Estimated by a model fitted to DFT

formula  method  remark  work of separation [J/m²]
Pm-3m Ti3AlN (110)/Cmc21 BaZnF4 (010) stack  ML-estimated r2SCAN+rVV10  this method failed a lab check: work of separation  1.64
P42/mnm Ti2N (110)/P-3m1 HfS2 (0001) stack  ML-estimated r2SCAN+rVV10  this method failed a lab check: work of separation  2.41
P63/mmc Cr2AlC(0001) on R-3m Ba3V2O8(0001)  ML-estimated r2SCAN+rVV10  this method failed a lab check: work of separation  0.53
Pm-3m NdHg (110)/P4/nmm BiOBr (001) stack  ML-estimated r2SCAN+rVV10  this method failed a lab check: work of separation  0.75
R-3m MoB2 (10-14)/Cmc21 MoP2 (111) stack  ML-estimated r2SCAN+rVV10  -  2.78
Cmcm HfTe5 (021)/P6/mmm AlB2 (0001) stack  ML-estimated r2SCAN+rVV10  -  1.04
Fm-3m Ag (111)/Fm-3m Pb (100) stack  ML-estimated r2SCAN+rVV10  -  1.41
P63/mmc Re (10-10)/P4/nmm InBi (001) stack  ML-estimated r2SCAN+rVV10  -  2.35
F-43m GaN (110)/P63mc PbI2 (0001) [4H polytype] stack  ML-estimated r2SCAN+rVV10  -  0.25
Im-3m Fe(100) on I41/amd WB(001)  ML-estimated r2SCAN+rVV10  -  4.96
P6/mmm ScB2 (0001)/R-3m TlBiTe2 (0001) stack  ML-estimated r2SCAN+rVV10  this method failed a lab check: work of separation  1.75
I41md NbP(103) on Fmmm Cs2P3(100)  ML-estimated r2SCAN+rVV10  this method failed a lab check: work of separation  0.69
Cmcm ScGe (001)/I4/mmm TiGa3 (001) stack  ML-estimated r2SCAN+rVV10  -  2.25
Cmcm LaRh (001)/Pm-3m YPt3 (110) stack  ML-estimated r2SCAN+rVV10  -  3.98
Pm-3m YPt3 (100)/P63/mmc YSF (10-10) stack  ML-estimated r2SCAN+rVV10  this method failed a lab check: work of separation  1.54
Cmcm HfGe2 (001)/Pm-3n Nb3Sn (100) stack  ML-estimated r2SCAN+rVV10  -  2.95